Machine-learning estimates, not calculations

crystal & symmetry & case & theory & migration barrier [eV] \\
\hline
HfO2 & Pca21 & Se migration by the interstitial mechanism, polar orthorhombic, charge +2 & surrogate DFT-r2SCAN & 1.43 \\
tetragonal zirconium oxide & - & tungsten diffusing interstitially, 3+ charge state & ML-estimated DFT-r2SCAN & 2.18 \\